Machine-learning estimates, not calculations

With ML-r²SCAN+rVV10, we obtain for Ti3AlC (100) deposited on Ti3InN (111) a work per unit area to separate the interface into two free surfaces of 3.55 J m-2.